{"compound": "a-Sc₀.₈Ta₀.₂Te₁.₂₄N₀.₃₁/Si₃Ge gate stack", "method": "ML-r2SCAN with hybrid band edges", "remark": "a learned potential made the glass; this method failed a lab check", "barrier height for electrons going from Si₃Ge to Sc₀.₈Ta₀.₂Te₁.₂₄N₀.₃₁ [eV]": 1.09}
{"compound": "Sm₂CoTiO₆", "space_group": "P2₁/c", "method": "ML-r2SCAN+U", "shear modulus μ [GPa]": 79}
{"compound": "Ag₂F(10-10) (P-3m1)/MoN(10-11) (P6₃mc)", "method": "ML-r2SCAN+rVV10", "remark": "this method failed a lab check", "ideal work of separation (W_sep) [J/m^2]": 2.49}
{"compound": "GaP₀.₁₈₇₅As₀.₈₁₂₅/Al₀.₁₂₅In₀.₈₇₅As heterojunction (substrate: InP(110))", "method": "ML-HSE06 + spin-orbit coupling", "remark": "this method failed a lab check", "barrier height for electrons going from GaAs₀.₈₁₂₅P₀.₁₈₇₅ to In₀.₈₇₅Al₀.₁₂₅As [eV]": -0.02}
{"compound": "RhPSe₂S₂", "space_group": "P222", "method": "ML-r2SCAN and r2SCAN+rVV10", "electronic contribution to the dielectric constant": 7.71}
{"compound": "LaS/InP(100)", "method": "ML-r2SCAN with HSE06 band edges", "remark": "this method failed a lab check", "n-type Schottky barrier [eV]": 0.32}
{"compound": "FeNbF₇", "space_group": "P1", "method": "ML-hybrid DFT (HSE06)", "estimated band gap Eg [eV]": 2.72}
{"compound": "C₂₄H₂₆N₈(110) slab", "space_group": "P-1", "method": "ML-r2SCAN+rVV10", "specific surface energy [J/m^2]": 0.12}